Machine-learning estimates, not calculations

We ran ML-predicted r2SCAN+rVV10 on R-3m KDyS2(10-14) covered by P6_3/mmc Os(0001) (remark: this method failed a lab check: work of separation) and found that its interfacial work of separation is 1.43 J/m².

We ran ML-predicted r2SCAN+rVV10 on Im-3m W(100) covered by P3_121 IrGe4(10-10) and found that its interfacial work of separation is 4.05 J/m².